Predictions of a model fitted to DFT for possibly hypothetical materials (not calculations)

According to ML-r²SCAN+rVV10 with HSE06 band edges, monoclinic Zn<sub>3</sub>Mo<sub>2</sub>O<sub>9</sub>(001) on tetragonal InGaSb<sub>2</sub>(100) [zincblende (110)] has a VBM of Zn<sub>3</sub>Mo<sub>2</sub>O<sub>9</sub> relative to InGaSb<sub>2</sub> of -3.0 eV.
At the ML-r²SCAN+rVV10 with HSE06 band edges level, cubic AlSb(110) on tetragonal ZnCN<sub>2</sub>(100) shows a VBM of AlSb relative to ZnCN<sub>2</sub> of 2.3 eV.
According to ML-r²SCAN+rVV10 with HSE06 band edges, cubic PbS(100) on orthorhombic GeAsSe(001) has a VBM of PbS relative to GeAsSe of 1.6 eV.
At the ML-r²SCAN+rVV10 with HSE06 band edges level, orthorhombic Ca<sub>2</sub>GeO<sub>4</sub>(101) on rhombohedral Al<sub>2</sub>O<sub>3</sub>(0001) shows a VBM of Ca<sub>2</sub>GeO<sub>4</sub> relative to Al<sub>2</sub>O<sub>3</sub> of 0.3 eV.
At the ML-r²SCAN+rVV10 with HSE06 band edges level, tetragonal MgF<sub>2</sub>(110) on orthorhombic YCuS<sub>2</sub>(100) shows a VBM of MgF<sub>2</sub> relative to YCuS<sub>2</sub> of -5.4 eV.
At the ML-r²SCAN+rVV10 with HSE06 band edges level, cubic CdTe(110) on rhombohedral MoS<sub>2</sub>(0001) shows a VBM of CdTe relative to MoS<sub>2</sub> of 0.2 eV.
According to ML-r²SCAN+rVV10 with HSE06 band edges, trigonal MgBr<sub>2</sub>(0001) on orthorhombic RuSb<sub>2</sub>(110) has a VBM of MgBr<sub>2</sub> relative to RuSb<sub>2</sub> of -3.0 eV.
At the ML-r²SCAN+rVV10 with HSE06 band edges level, Pmn21 Cu2MgSiSe4(110) on P63mc PbI2(0001) [4H polytype] shows a VBM of Cu<sub>2</sub>MgSiSe<sub>4</sub> relative to PbI<sub>2</sub> of 1.2 eV.